Predictions of a model fitted to DFT for possibly hypothetical materials (not first-principles results)

With ML-r2SCAN, we obtain for Zr5Ag6Pd6Rh3 [Imma] a L* (CIELAB colour) of 79.2.